These calculated values have been blurred a little, so none is exact

At the approximate HSE06 level, a complex of arsenic in place of one gallium atom and zinc substituting for gallium in zinc-blende GaAs (F-43m) shows a binding energy (positive if they attract) (As_Ga(+1) + Zn_Ga(-1) → As_Ga–Zn_Ga(0)) of 0 eV.
According to approximate HSE06, N replacing an O atom paired with S on the O site in m-HfO2 (remark: a level of N_O–S_O may be missing) has a charge-neutral pair binding energy of 0.91 eV.
According to approximate HSE06, Mg in place of one Al atom paired with a N atom occupying an O site in sapphire (Al2O3) has a binding energy of the pair in charge state +1 of 0.97 eV.
According to approximate HSE06, Al on the Si sublattice adjacent to B substituting for Si in α-quartz SiO2 (remark: the host may rearrange around Al_Si–B_Si(+1)) has a binding energy with the Fermi level at the valence band's top of 1.28 eV.
According to approximate HSE06, the S_O-V_Ga pair in β-Ga2O3 (remark: S_O–v_Ga(+5) may not be converged; S_O–v_Ga can rearrange into a lower defect; S_O(+4) may not be converged; the host may rearrange around S_O(+4); v_Ga(+2) can rearrange into a lower defect; the host may rearrange around v_Ga(+2); v_Ga can rearrange into a lower defect) has a binding energy (Fermi level at the host's own trapped hole's level) of 6.91 eV.
At the approximate HSE06 level, the N_O-W_Hf pair in HfZrO4 (Pc) (an ordered alloy) (remark: a level of N_O–W_Hf may be missing) shows a reaction energy gain for N_O(-1) + W_Hf(+2) → N_O–W_Hf(+1) of 1.73 eV.
At the approximate HSE06 level, the V_Si defect paired with a single As atom replacing Si at nearest-neighbour distance in 4H-SiC (P63mc) (remark: As_Si–v_Si can rearrange into a lower defect; v_Si can rearrange into a lower defect) shows a pair binding energy (As_Si(+1) + v_Si(-2) → As_Si–v_Si(-1)) of 0.91 eV.
According to approximate HSE06, the nearest-neighbour pair of substitutional In on the Cd site and one P atom in place of a host Te atom in cubic CdTe has a binding energy of the neutral pair of 2.19 eV.
According to approximate HSE06, O on N's site next to Sn on Ga's site in wurtzite GaN has a binding energy when E_F lies at the conduction band's bottom of 0.77 eV.
At the approximate HSE06 level, the V_O-H_i complex in monoclinic ZrO2 (P21/c) shows a binding energy of the -2 complex of 0.59 eV.
According to approximate HSE06, Be occupying one B site directly beside Be occupying one B site in BN (F-43m) has a pair binding energy for a Fermi level at the conduction band's bottom of -0.68 eV.
At the approximate HSE06 level, the N_O substitutional defect paired with the O vacancy at nearest-neighbour distance in bixbyite Y2O3 shows a defect-pair binding energy for N_O(-1) + v_O(+1) → N_O–v_O(0) of 0.72 eV.